non-crystalline SiBiHfOx (Si:Bi:Hf = 43:33:24)
functional: ML-r²SCAN
remark: a learned potential made the glass
zero-frequency dielectric constant: 13

Ta₂Se–α-In₂Se₃ monolayer (octahedral In down) interface
functional: ML-r²SCAN+rVV10 with HSE06 band edges
remark: this method failed a lab check
electron barrier height: -0.4 eV

RaCaMn2Sb2H2 in Pmma, (112) surface
functional: ML-r²SCAN
IP: 3.9 eV

K on top of GaN(0001̄)
functional: ML-r²SCAN with HSE06 band edges
remark: this method failed a lab check
electron barrier height: 2.7 eV

monolayer ZrNCl on AuIn2(111)
functional: ML-r²SCAN+rVV10
unrelaxed W_sep: 0.3 J m⁻²

AlAs/Al₀.₅Ga₀.₅As₀.₆₂₅Sb₀.₃₇₅ heterojunction, pseudomorphic on In₀.₃₇₅Ga₀.₆₂₅As(001)
functional: ML-HSE06+SOC
remark: this method failed a lab check
VBO (AlAs − Al₀.₅Ga₀.₅As₀.₆₂₅Sb₀.₃₇₅): -0.6 eV

tetragonal CaCdF₄ in I4₁/a, #88
functional: ML-r²SCAN+U and HSE06
electronic dielectric constant: 2.3

Te-doped Ni at 500 K
functional: ML-r²SCAN
GB segregation free energy: -0.9 eV

β-Al₀.₂₅In₀.₅Ga₁.₂₅O₃/β-Ga₁.₇₅In₀.₂₅O₃ heterojunction, pseudomorphic on β-Al₀.₇₅Ga₁.₂₅O₃(010)
functional: an ML model of a dielectric-dependent hybrid+SOC
remark: this method failed a lab check
VBO (β-Al₀.₂₅In₀.₅Ga₁.₂₅O₃ − β-In₀.₂₅Ga₁.₇₅O₃): 0.2 eV

(112̄1)-oriented hexagonal YMnCo₂B₂ surface in P6/mmm, #191
functional: ML-r²SCAN
surface energy: 2.2 J m⁻²

cubic GeTe(110)/orthorhombic YFeO₃(100)
functional: ML-r²SCAN+rVV10
remark: this method failed a lab check
work of interfacial separation: 0.8 J m⁻²

(110)-oriented orthorhombic TiAl₁₄Sn₁₄ surface in Cmmm, #65
functional: ML-r²SCAN
vacuum work function: 4.3 eV

rhombohedral Li₂SnI₄ in R3̄m, #166
functional: ML-r²SCAN+rVV10
bulk modulus B: 16 GPa

(111)-oriented cubic LaGe₂ surface in Fm3̄m, #225
functional: ML-r²SCAN
r2SCAN-calculated adsorption energy E_ads for OH: -1.0 eV

YIn3 on Si(001)
functional: ML-r²SCAN with HSE06 band edges
remark: this method failed a lab check
electron barrier height: 0.2 eV

SnBN2Cl in Cmcm
functional: ML-r²SCAN+rVV10
predicted E_gap: 2.2 eV